1. non-crystalline Ge8Sb41Se37S14 (at.%): an ML model of a learned potential density (d) 4.91 g/cm3
2. amorphous As54Ta35Ti11 oxynitride with 22% N: an ML model of a learned potential density (d) 5.26 g/cm3
3. amorphous Si52Al36Y12 oxide: an ML model of a learned potential density (d) 2.76 g/cm3
4. non-crystalline SiO2–SrO–Y2O3–Sc2O3 (53.8 mol% SiO2, 29.2 mol% SrO, 10.5 mol% Y2O3, 6.4 mol% Sc2O3): an ML model of a learned potential density (d) 3.63 g/cm3
5. non-crystalline Ge63Si17Sb14Te6 (at.%): an ML model of a learned potential density (d) 4.88 g/cm3
6. non-crystalline Si0.68Ta0.32O1.6N0.37: an ML model of a learned potential density (d) 4.05 g/cm3
7. non-crystalline Si0.54Ta0.31Y0.15O1.2N0.59: an ML model of a learned potential density (d) 4.90 g/cm3
8. amorphous Sc65Al19Ge16 oxide: an ML model of a learned potential density (d) 3.73 g/cm3
9. non-crystalline Mg0.53Si0.47O1.11N0.24: an ML model of a learned potential density (d) 2.76 g/cm3
10. non-crystalline Si0.84La0.16O1.4N0.35: an ML model of a learned potential density (d) 3.15 g/cm3
11. non-crystalline Sb28Te72 (at.%): an ML model of a learned potential density (d) 6.09 g/cm3
12. non-crystalline SiO2–SrO–MgO–TiO2 (64 mol% SiO2, 16 mol% SrO, 12 mol% MgO, 8 mol% TiO2): an ML model of a learned potential density (d) 2.78 g/cm3
13. non-crystalline SiO2–SrO–MgO (41 mol% SiO2, 38 mol% SrO, 21 mol% MgO): an ML model of a learned potential density (d) 3.46 g/cm3
14. amorphous Si77Al19La4 oxide: an ML model of a learned potential density (d) 2.43 g/cm3
15. non-crystalline Ge20Si58Sb10Se12 (at.%): an ML model of a learned potential density (d) 4.14 g/cm3
16. amorphous Sr51Sb29Al20 oxynitride with 37% N: an ML model of a learned potential density (d) 4.33 g/cm3
17. non-crystalline As14Sb10Te55Se21 (at.%): an ML model of a learned potential density (d) 5.45 g/cm3
18. amorphous Ge22Te25Ga53: an ML model of a learned potential density (d) 5.03 g/cm3
19. non-crystalline Si0.64Sr0.36O1.04N0.4: an ML model of a learned potential density (d) 3.38 g/cm3
20. non-crystalline Ge12As13Te75 (at.%): an ML model of a learned potential density (d) 5.43 g/cm3
21. non-crystalline SrO–SiO2–Y2O3 (46.1 mol% SrO, 41.6 mol% SiO2, 12.4 mol% Y2O3): an ML model of a learned potential density (d) 3.98 g/cm3
22. non-crystalline Si0.51Al0.39La0.1O1.09N0.44: an ML model of a learned potential density (d) 3.24 g/cm3
23. non-crystalline Al2O3–Y2O3–SiO2–Ta2O5 (39.8 mol% Al2O3, 21.2 mol% Y2O3, 30.5 mol% SiO2, 8.5 mol% Ta2O5): an ML model of a learned potential density (d) 4.07 g/cm3
24. non-crystalline Ge29As13S58 (at.%): an ML model of a learned potential density (d) 2.87 g/cm3